All values below are estimates from a machine-learned model of what the named method would give, not calculations or measurements. Some random noise has been added.

Next is the RuAl(110)/YB2(10-11) junction incorporating 1.4e15 atoms/cm² of H (remark: not checked against measurements), where ML-estimated r²SCAN puts the relaxed work of separation at about 1.69 J/m2.
The pairing energy for neutral defects (> 0 is attractive) that ML-estimated HSE06 assigns to the ruthenium-copper pair (Ru_i–Cu_Ca) in cubic CaF2 is 7.2 eV.
Next is Sb(0001) in contact with Ta-terminated Ta2N(0001) across an interface containing Cr at 1.33 monolayer coverage (remark: not checked against measurements), where ML-estimated r²SCAN puts the work of separation (relaxed separated slabs minus the joined interface, per unit area, with the impurity on its preferred side) at 2.66 J/m2.
Based on ML-estimated r²SCAN, the segregation energy (minimum dopant energy over interface sites minus its energy within the semiconductor) for the Li interstitial at the plane of contact between NbPt2 and Si(110) (remark: an idealized interface) is estimated at -1.07 eV.
With exchange and correlation described by ML-estimated HSE06, the binding energy Eb (positive means attraction) for neutral defects for a Zn atom occupying a Si lattice site adjacent to a Nb atom occupying a Si lattice site in zinc-blende Si0.5Ge0.5 (modeled as an ordered alloy) is 1.12 eV.
The short answer is that the ML-estimated r2SCAN+rVV10 work of separation (relaxed separated slabs minus the joined interface, per unit area, with the impurity on its preferred side) for the Cu(111)/MoB2(10-14) boundary decorated with 11.4 S atoms per square nanometre (remark: this method has passed no lab check, and failed one on pairs that react) is 0.98 J/m2.
With exchange and correlation described by ML-estimated r²SCAN, the best-site segregation energy (interface minus semiconductor interior) for the Fe_i defect placed at the Pt (fcc)-on-Si(110) interface (remark: an idealized interface) is -1.9 eV.
